## Sn3CuSr (space group Cmcm)
ML-r²SCAN results
plasma energy: 4.7 eV

## Co2Ag (space group Fd-3m)
ML-r²SCAN results
plasma energy: 6.3 eV

## Pd2Rh3Nb (space group P-3m1)
ML-r²SCAN results
plasma energy: 4.4 eV

## RuMnSb (space group F-43m)
ML-r²SCAN results
plasma energy: 4.4 eV

## YScZr2P4 (space group P2/m)
ML-r²SCAN results
plasma energy: 4.9 eV

## BaY5 (space group C2/m)
ML-r²SCAN results
plasma energy: 1.7 eV

## SnV3 (space group P63/mmc)
ML-r2SCAN, from the Fermi surface results
average plasma frequency ωp: 1.9 eV

## Au3Pd4Sb2 (space group C2/m)
ML-r²SCAN results
plasma energy: 5.4 eV

## In10Sc2Mg3Y6 (space group I4/mmm)
ML-r²SCAN results
plasma energy: 3.1 eV

## NbSc3Ca (space group Pm-3m)
ML-r²SCAN results
plasma energy: 2.6 eV

## Ir4Y3Ge13 (space group Pm-3n)
ML-r²SCAN results
plasma energy: 2.2 eV

## Mo2Nb2Ta3 (space group R-3m)
ML-r²SCAN results
plasma energy: 6.4 eV

## Zn5Pt2Ba (space group Immm)
ML-r²SCAN results
plasma energy: 4.8 eV

## Ga3Zn2 (space group C2/m)
ML-r²SCAN results
plasma energy: 9.0 eV

## Ti3P (space group P42/n)
ML-r2SCAN, from the Fermi surface results
average plasma frequency ωp: 1.4 eV

## TaGaCu6 (space group P-6m2)
ML-r²SCAN results
plasma energy: 4.0 eV

## Sc2SeZn (space group Cmcm)
ML-r2SCAN+rVV10 results
plasma energy: 3.2 eV

## AlRuSc2 (space group Fm-3m)
ML-r²SCAN results
plasma energy: 4.6 eV

## Nb2MgN2 (space group P-3m1)
ML-r²SCAN results
plasma energy: 3.4 eV

## RhPt6OsSn8Ba2 (space group Pmmn)
ML-r²SCAN results
plasma energy: 3.6 eV

## Ca2Pt5Ga4 (space group Fmmm)
ML-r²SCAN results
plasma energy: 3.8 eV

## La3NiRh (space group C2/m)
ML-r²SCAN results
plasma energy: 2.5 eV

## IrNi2Zr (space group R-3m)
ML-r²SCAN results
plasma energy: 3.4 eV

## CuRh4Mg3 (space group I4/mmm)
ML-r²SCAN results
plasma energy: 5.8 eV